Estimates for ideal, clean interfaces

formula & theory & remark & ideal work of separation [J m⁻²] \\
\hline
Li(100) [Im-3m] grown on Co2FeAl(100) [Fm-3m] & ML-r²SCAN+rVV10 & - & 2.55 \\
Fd-3m YPt2(111) on P3121 GaPO4(0001) & ML-r²SCAN+rVV10 & this method failed a lab check: work of separation & 3.32 \\
F-43m GaP(110) on R-3m Sr2NI(11-20) & ML-r²SCAN+rVV10 & - & 0.68 \\
Pb(001) on top of Al-ended LiAlO2(101) & ML-r²SCAN+rVV10 & this method failed a lab check: a work of adhesion's change between two substrates & 0.56 \\
CuAu(110) [P4/mmm] grown on NbAs(001) [I41md] & ML-r²SCAN+rVV10 & - & 3.65 \\
Nb3Ge(110) [Pm-3n] grown on Mo2N(101) [I41/amd] & ML-r²SCAN+rVV10 & - & 5.27 \\
Na2O(111) [Fm-3m] grown on Zn2V2O7(110) [C2/m] & ML-r²SCAN+rVV10 & - & 0.65 \\
Pm-3m Sr3SnO(110) on P42/mmc PtS(101) & ML-r²SCAN+rVV10 & this method failed a lab check: work of separation & 1.71 \\
InTe(111) [Fm-3m] grown on Nb2O5(100) [C2/c] & ML-r²SCAN+rVV10 & this method failed a lab check: work of separation & 0.6 \\
Cu(100) [Fm-3m] grown on Cu3Sn(001) [Pmmn] & ML-r²SCAN+rVV10 & - & 2.47 \\
Sr(001) on top of YB6(111) & ML-r²SCAN+rVV10 & this method has passed no lab check, and failed one on pairs that react & 1.25 \\
PdCu3(110) [Pm-3m] grown on Cs(100) [Im-3m] & ML-r²SCAN+rVV10 & - & 1.13 \\
Zr2InN(0001) [P63/mmc] grown on TmAu(110) [Pm-3m] & ML-r²SCAN+rVV10 & - & 2.97 \\
PtSi(101) [Pnma] grown on Ta3B2(100) [P4/mbm] & ML-r²SCAN+rVV10 & - & 3.92 \\
Pnma Co2Si(001) on Imm2 Cu2SnTe3(010) & ML-r²SCAN+rVV10 & - & 2.1 \\
ZrSi2(021) [Cmcm] grown on Al(111) [Fm-3m] & ML-r²SCAN+rVV10 & - & 2.04 \\